{"formula": "amorphous Si62N31B7 at 2.615 g/cm³", "xc": "ML-r2SCAN+rVV10", "remark": "a learned potential made the glass", "E-modulus [GPa]": 162}
{"formula": "amorphous La52Hf40Zr8 oxide", "xc": "ML-r2SCAN+rVV10", "remark": "a learned potential made the glass", "E-modulus [GPa]": 103}